Machine-learning estimates, not calculations

Pm-3n Nb3Sn(110) on P21/m PbTi3O7(100) by ML-predicted r2SCAN+rVV10 (remark: this method failed a lab check: work of separation) => work of separation 2.31 J/m²
Zr5Al3C (10-10) [P63/mcm]/tin dioxide (100) [P42/mnm] stack by ML-predicted r2SCAN+rVV10 (remark: this method failed a lab check: work of separation) => work of separation 4.31 J/m²
cerium (111)/hafnium oxide (101) (tetragonal zirconia structure) by ML-predicted r2SCAN+rVV10 (remark: this method failed a lab check: a work of adhesion's change between two substrates) => work of separation 1.73 J/m²
trivanadium silicide (110) [Pm-3n]/lanthanum monotelluride (100) [Fm-3m] stack by ML-predicted r2SCAN+rVV10 => work of separation 1.99 J/m²
Gd2BiO2 (101) [I4/mmm]/ThNi2 (0001) [P6/mmm] stack by ML-predicted r2SCAN+rVV10 => work of separation 1.93 J/m²
vanadium diboride (10-11) [P6/mmm]/Hf3Al3C5 (0001) [P63/mmc] stack by ML-predicted r2SCAN+rVV10 => work of separation 2.72 J/m²
thallium (0001)/hafnium monosilicide (111) (FeB type) by ML-predicted r2SCAN+rVV10 (remark: this method has passed no lab check, and failed one on pairs that react) => work of separation 1.36 J/m²
P-6m2 MoC(11-20) on P-4m2 InGaP2(100) [zincblende (110)] by ML-predicted r2SCAN+rVV10 (remark: this method failed a lab check: work of separation) => work of separation 2.2 J/m²